Surrogate-model predictions for possibly hypothetical materials.

tetragonal La4NiSb5(111) [P-4m2, No. 115] by ML-DFT (PBEsol) → vacuum work function 3.77 eV
a-SiGeTaOx (Si:Ge:Ta = 63:24:13) by ML-r2SCAN+rVV10 (remark: a learned potential made the glass) → energy of formation ΔE_f -2.67 eV per atom
amorphous As45Ge23Se26Si6 by an ML model of a learned potential → density ρ 4.44 g/cc
interface between Rh(111) and PbO(001) by ML-r2SCAN+rVV10 (remark: this method failed a lab check) → interfacial work of separation 1.21 J m-2
orthorhombic PbSnSe3(001) [Pnma, No. 62] by ML-r2SCAN+rVV10 → ionization potential 5.37 eV
monoclinic B7AsP6 [C2, No. 5], point defect P_As by ML-r2SCAN with HSE06 band edges (remark: further charges may be stable) → (0/1−) charge transition level above the VBM 1.99 eV
monoclinic Ba4CaSb2P2 [P21/c, No. 14] by ML-r2SCAN+rVV10 → effective hole mass 1.11 m_e
monoclinic Co2SeS3(001) [P21, No. 4] by ML-DFT (PBEsol) → surface formation energy 0.61 J m-2
ZrRuSi in contact with InGaP2(001) by ML-DFT (r2SCAN) → interface energy 0.29 J m-2
trigonal Ca3Sc2Ge4O14 [P321, No. 150], temperature: 300 by ML-DFT (r2SCAN) → isotope-pure κ_ph at T = 300 K, averaged over directions (BTE, r2SCAN) 1.24 W/m·K
cubic NaRuAlH6 [F-43m, No. 216] by ML-DFT (r2SCAN) → bulk modulus 76 GPa
a-LaNbBiHfOx (La:Nb:Bi:Hf = 49:23:18:10) by ML-r2SCAN with HSE06's shift (remark: a learned potential made the glass; this method failed a lab check) → predicted optical band gap (Tauc) 4.02 eV
interface between Cd(0001) and Sr-terminated SrHfO3(010) by ML-r2SCAN+rVV10 (remark: this method failed a lab check) → interfacial work of separation 0.66 J m-2
Ba7Sb2F20 [C2/m] by ML-r2SCAN+rVV10 → bulk modulus 56 GPa
Ni4Ca [I4/m] by ML-r2SCAN+rVV10 → E_f -0.02 eV per atom
MgMnW3N5 [P63mc] by ML-DFT (r2SCAN) → predicted band-gap energy 0.00 eV
amorphous Ge16Te79Ga5 by ML-r2SCAN+rVV10 (remark: a learned potential made the glass) → modulus of elasticity in tension 20.2 GPa
a-Al-Si-Sr-O-N (cation ratio Al:Si:Sr = 49:42:9, N/(N+O) = 0.3) by ML-DFT (r2SCAN) (remark: a learned potential made the glass) → per-atom formation energy -2.45 eV per atom
a-Si–Te–Se (9 at.% Si, 46 at.% Te and 45 at.% Se) by an ML model of a learned potential → density ρ 4.73 g/cc
monoclinic CrGeO4 [C2/m, No. 12] by ML-hybrid DFT (HSE06) → predicted band-gap energy 1.40 eV
Pnma CaSc2O4(100) on Pmc21 ScAlN2(100) [wurtzite (11-20)] by ML-r2SCAN+rVV10 with HSE06 band edges → ΔE_v (CaSc2O4 relative to ScAlN2) -1.63 eV
orthorhombic Zn3TeS2 [Cmc21, No. 36] by ML-hybrid DFT (HSE06) → predicted band-gap energy 2.88 eV
Im-3m Li(110) deposited on Imma SiB3(010) by ML-r2SCAN+rVV10 (remark: this method failed a lab check) → interfacial work of separation 2.29 J m-2
a-Ge–Sb–Te–S (8 at.% Ge, 24 at.% Sb, 29 at.% Te and 39 at.% S) by ML-r2SCAN+rVV10 (remark: a learned potential made the glass) → density ρ 4.58 g/cc